# Properties predicted by machine learning

Q: What does ML-r²SCAN give for Sr2Cu3ZnGa4 (P-4m2)?
A: The interband ε$_{2}$ at 1.5 eV is 21.5.